Rough figures, taken from calculations and perturbed at random

approximate HSE06 predicts that the B_C-O_C pair in 4H-SiC has a binding energy of the neutral pair of 2.31 eV. approximate HSE06 gives the nearest-neighbour pair of substitutional Mg on the Ga site and N on the O sublattice in beta-Ga2O3 (remark: Mg_Ga–N_O(+1) is lower with its parts further apart; Mg_Ga–N_O(+1) has rearranged away from the named sites; the host may rearrange around Mg_Ga–N_O(+1)) a complex binding energy for total charge +1 of 0.78 eV. approximate HSE06 gives the La-on-Zr substitution adjacent to the O monovacancy in Hf0.5Zr0.5O2 in hafnia's polar orthorhombic form, with Hf and Zr in alternate (001) planes a pair binding energy (La_Zr(0) + v_O(+2) → La_Zr–v_O(+2)) of 0.62 eV. approximate HSE06 predicts that the Na_Mg substitutional defect with substitutional F on the O site as its nearest neighbour in rock-salt MgO has a binding energy (positive if they attract) (F_O(+1) + Na_Mg(-1) → F_O–Na_Mg(0)) of 0.85 eV. approximate HSE06 predicts that Si on C's site next to Si on C's site in diamond has an equilibrium binding energy at the conduction band's bottom of -2.51 eV. approximate HSE06 predicts that the 1NN complex of the C_O substitutional defect with a single Y atom replacing Hf in polar orthorhombic HfO2 (remark: the host may rearrange around C_O–Y_Hf(+5); C_O–Y_Hf(+5) may not be converged; the host may rearrange around C_O(+6); C_O(+6) may not be converged) has an energy gain upon C_O(+6) + Y_Hf(-1) → C_O–Y_Hf(+5) of 1.12 eV. approximate HSE06 predicts that the Al_Ge-Al_Ge complex in quartz-type GeO2 has a binding energy (positive if they attract) (Fermi level at the conduction band's bottom) of -1.15 eV. approximate HSE06 gives the As-on-Si substitution immediately neighbouring a single B atom replacing Si in alpha-quartz SiO2 an energy released by the reaction As_Si(+1) + B_Si(0) → As_Si–B_Si(+1) of 0.33 eV. approximate HSE06 predicts that a single In vacancy in the first coordination shell of the Zn_In substitutional defect in zinc-blende InP (remark: Zn_In–v_In(0) can rearrange into a lower defect; the host may rearrange around Zn_In–v_In(0); Zn_In–v_In can rearrange into a lower defect; v_In(0) can rearrange into a lower defect; the host may rearrange around v_In(0); v_In can rearrange into a lower defect) has a complex binding energy with E_F at the valence band's top of 2.37 eV. approximate HSE06 predicts that the Al_La-N_O pair in hexagonal La2O3 [P-3m1] has a binding energy (positive if they attract) (Al_La(0) + N_O(-1) → Al_La–N_O(-1)) of 0.36 eV. approximate HSE06 predicts that Si on Ga's site next to Sn on In's site in In0.5Ga0.5As, with In and Ga in alternate (001) planes (the real alloy is mostly random) has a binding energy (positive if they attract) (Fermi level at the valence band's top) of -0.43 eV. approximate HSE06 predicts that a V_Al vacancy beside substitutional C on the Al sublattice in α-Al2O3 (remark: v_Al can rearrange into a lower defect) has a binding energy (positive if they attract) (Fermi level at mid-gap) of 2.59 eV. approximate HSE06 predicts that substitutional As on the Ga sublattice beside substitutional As on the Ga sublattice in zinc-blende GaAs (remark: the host may rearrange around As_Ga–As_Ga(0)) has a binding energy (positive if they attract) (As_Ga(0) + As_Ga(0) → As_Ga–As_Ga(0)) of -0.07 eV. approximate HSE06 predicts that Sc at a Ga site next to an extra, interstitial F atom in wurtzite GaN (remark: Sc_Ga–F_i can rearrange into a lower defect; F_i can rearrange into a lower defect) has a binding energy at E_F = the conduction band's bottom of 0.72 eV. approximate HSE06 predicts that a nearest-neighbor pair of a vacancy on the O site and Mg substituting for Zr in monoclinic ZrO2 [P21/c] (remark: the host may rearrange around Mg_Zr–v_O(+2)) has an energy gain upon Mg_Zr(0) + v_O(+2) → Mg_Zr–v_O(+2) of 1.02 eV. approximate HSE06 gives a nearest-neighbor pair of interstitial O and N on the Si site in diamond cubic Si [Fd-3m] a binding energy for E_F pinned at mid-gap of 0.9 eV. approximate HSE06 gives S on N's site next to Zn on Al's site in wurtzite AlN [P63mc] a binding energy (Fermi level at mid-gap) of 0.93 eV. approximate HSE06 gives the N_O substitutional defect paired with the H_i defect at nearest-neighbour distance in rhombohedral LaAlO3 a stabilization energy of the pair in N_O(-1) + H_i(-1) → N_O–H_i(-2) of -0.17 eV. approximate HSE06 gives the Al_Ti-N_O complex in anatase TiO2 a charge-conserving binding energy for Al_Ti(-1) + N_O(+2) → Al_Ti–N_O(+1) of 0.68 eV. approximate HSE06 gives the nearest-neighbour pair of the Si-on-N substitution and substitutional Si on the N site in beta-Si3N4 a binding energy, neutral complex from neutral partners of 4.67 eV. approximate HSE06 predicts that a Na_Ca substitution paired with a vacant F site in fluorite CaF2 has a binding energy for Na_Ca(-1) + v_F(+1) → Na_Ca–v_F(0) of 0.91 eV. approximate HSE06 predicts that one Si atom in place of a host B atom paired with S occupying one N site at nearest-neighbour distance in cubic BN has a binding energy of the +1 complex of -0.27 eV. approximate HSE06 predicts that Al at a site normally held by Sn and the Al_Sn substitutional defect on neighbouring sites in rutile SnO2 has a Fermi-level-dependent binding energy at the valence band's top of -0.15 eV.